In place of calculations or measurements, all entries below give a machine-learned model's estimate of what the named method would yield. Some random noise has been added.

[ML-estimated hybrid DFT (HSE06)] The pair binding energy (positive if bound) for neutral pair from neutral constituents for a pair made of a Pd interstitial defect and a S interstitial defect in zinc blende SiGe (ordered alloy) is 0.7 eV.
In the case of a sodium–lithium defect pair (Na(i)–Li(i)) in Ge, the binding energy (positive if they attract) (between neutral defects) from ML-estimated hybrid DFT (HSE06) is 0.7 eV.
In this work, the binding energy (positive if they attract) (between neutral defects) for the Ru-Sc pair (Ru$_\text{i}$–Sc$_\text{Ge}$) in zinc-blende Si$_{0.5}$Ge$_{0.5}$ (an ordered alloy) at the ML-estimated hybrid DFT (HSE06) level is about 2.3 eV.
The ML-estimated hybrid DFT (HSE06) number for the interstitial detachment energy (cost of moving the added interstitial far from the cluster, all species neutral) of a vacancy whose nearest neighbours include four Sn in diamond-cubic Ge (Fd-3m) with an interstitial Ni atom attached is about 1.67 eV.
The table lists the ML-estimated hybrid DFT (HSE06) binding energy Eb (isolated defects minus complex) for neutral defects for the Ga_Si-Ag_Si associate in Si as 0.17 eV.
In this work, the capture energy (drop in energy on adding one neutral interstitial to the neutral cluster) for a single Hf interstitial held at a vacancy decorated with one Ga on adjacent substitutional sites in diamond-cubic Ge (Fd-3m) at the ML-estimated hybrid DFT (HSE06) level is 3.24 eV.
According to ML-estimated hybrid DFT (HSE06), the complex binding energy for neutral defects (energy cost of separating the pair) for the O–Zr complex (O<sub>i</sub>–Zr<sub>i</sub>) in diamond cubic elemental silicon equals 0.7 eV.
We report the ML-estimated hybrid DFT (HSE06) complex binding energy for neutral defects (positive = bound) for the silver-tin pair (Ag$_{Si}$–Sn$_{Ge}$) in zinc blende Si$_{0.5}$Ge$_{0.5}$ (chemically ordered alloy) as about 0.4 eV.
The interstitial trapping energy for an extra Pt atom between lattice sites attached to a vacancy with two Te on neighbouring lattice sites in Ge (remark: all defects neutral), according to ML-estimated hybrid DFT (HSE06), is 2.1 eV.
The short answer is that the ML-estimated hybrid DFT (HSE06) trap binding energy (last interstitial only, all species neutral, positive if trapped) for a vacant site bordered by two C in substitutional positions in diamond cubic Si with Cl at an interstitial site attached is about 5.0 eV.
As for interstitial W attached to a monovacancy with one N substituted in its first shell in diamond cubic silicon (Fd3̄m, #227), the incremental binding energy (separate cluster and interstitial minus the combined complex, all neutral) with ML-estimated hybrid DFT (HSE06) comes out at 3.6 eV.
The ML-estimated hybrid DFT (HSE06) Eb (energy released on pairing) for neutral pair from neutral constituents for the (Cd_Si + N_Si) complex in zinc blende SiGe (ordered alloy) is 1.18 eV.
The ML-estimated hybrid DFT (HSE06) functional places the interstitial-to-cluster binding energy for one H atom in an interstitial position added to the Bi3V cluster in diamond cubic Si (remark: all defects neutral) at 2.7 eV.
For Pt on Ge's site next to interstitial W in zinc-blende SiGe (F-43m, an ordered alloy), the Eb (neutral pair from neutral constituents, isolated defects minus complex) at the ML-estimated hybrid DFT (HSE06) level of theory is 1.8 eV.
If you need the total complex binding energy (summed formation energies of the neutral constituents minus that of the neutral cluster) for a dopant-vacancy complex of composition Se3AsV in diamond-cubic germanium (#227), ML-estimated hybrid DFT (HSE06) gives about 7.9 eV.
[ML-estimated hybrid DFT (HSE06)] The trap binding energy (last interstitial only, all species neutral, positive if trapped) for an extra Zn atom between lattice sites added to a single InV defect in elemental silicon-I is 3.7 eV.
